BeCaMnP2 (12-32) surface [P3m1], from the bulk band edges
functional: ML-r2SCAN+rVV10
ionization energy: 3.89 eV

DyHgRbTe3 (001) surface [Cmcm], from the bulk band edges
functional: ML-DFT (r2SCAN)
remark: 4f levels left out
ionization energy: 4.66 eV

B4F2O10Ra5 (10-1) surface [C2/c], from the bulk band edges
functional: ML-DFT (r2SCAN)
ionization energy: 4.51 eV

Pb2BiSbO6 [R-3], (10-11) surface, from the bulk band edges
functional: ML-hybrid DFT (HSE06)
ionization energy: 5.21 eV

magnesium silicon diphosphide (101) surface [I-42d], from the bulk band edges
functional: ML-hybrid DFT (HSE06)
ionization energy: 5.22 eV

Ba2CuO6Te (010) surface [P-1], from the bulk band edges
functional: ML-DFT (r2SCAN)
ionization energy: 4.30 eV

GaS4ScZn (100) surface [I-4], from the bulk band edges
functional: ML-r2SCAN+rVV10
ionization energy: 7.13 eV

F2SSeY2 (11-2) surface [Pm], from the bulk band edges
functional: ML-hybrid DFT (HSE06)
ionization energy: 6.17 eV

BeF12Sb2 (001) surface [P-1], from the bulk band edges
functional: ML-hybrid DFT (HSE06)
ionization energy: 12.06 eV

BaCaCsH3S (110) surface [I4mm], from the bulk band edges
functional: ML-hybrid DFT (HSE06)
ionization energy: 4.81 eV

MgAl2TiN4 [Pc], (110) surface, from the bulk band edges
functional: ML-hybrid DFT (HSE06)
ionization energy: 5.76 eV

ordered Hf0.5Zr0.5PO4F (11-21) surface [P3], from the bulk band edges
functional: ML-DFT (r2SCAN)
ionization energy: 9.00 eV

Cu2MgTiO4 [Pmn21], (101) surface, from the bulk band edges
functional: ML-DFT (r2SCAN)
ionization energy: 4.57 eV

BrLaO4S (100) surface [P21/c], from the bulk band edges
functional: ML-hybrid DFT (HSE06)
ionization energy: 8.66 eV

CaMoN4Sr2 (101) surface [Fddd], from the bulk band edges
functional: ML-DFT (r2SCAN)
ionization energy: 2.56 eV

Al2H9In (0001) surface [P-3m1], from the bulk band edges
functional: ML-hybrid DFT (HSE06)
ionization energy: 7.73 eV

rubidium cyanamide (121) surface [Immm], from the bulk band edges
functional: ML-hybrid DFT (HSE06)
ionization energy: 3.81 eV

Ga2SnTc (110) surface [P42/mnm], from the bulk band edges
functional: ML-hybrid DFT (HSE06)
ionization energy: 4.43 eV

Bi3LaO6 (111) surface [Ia-3], from the bulk band edges
functional: ML-DFT (r2SCAN)
ionization energy: 5.12 eV

FMgO4SbSr (010) surface [C2/c], from the bulk band edges
functional: ML-DFT (r2SCAN)
ionization energy: 7.01 eV

RbAgO [I4/mmm], (112) surface, from the bulk band edges
functional: ML-hybrid DFT (HSE06)
ionization energy: 4.39 eV

barium metaniobate (-111) surface [P-1], from the bulk band edges
functional: ML-DFT (r2SCAN)
ionization energy: 7.01 eV

BaMg2P2 [P-3m1], (01-12) surface, from the bulk band edges
functional: ML-r2SCAN+rVV10
ionization energy: 3.92 eV

Sc2O3 [C2/m], (001) surface, from the bulk band edges
functional: ML-DFT (r2SCAN)
ionization energy: 6.80 eV